Estimated by a model fitted to DFT

ML-HSE06 predicts that interstitial Mn atoms in the -1 charge state in SiC (4H) has a migration enthalpy of 2.45 eV. ML-estimated HSE06 gives the Lu_Hf-Lu_Hf pair in polar orthorhombic HfO2 (remark: shallow levels aren't counted) a transition level below conduction band (0/-2) of 5.07 eV.